Estimated by a model fitted to DFT

Fm-3m Pt(100) on Fm-3m ZrC(100) | ML-predicted r2SCAN+rVV10 | ideal work of separation (W_sep): 3.97 J m⁻²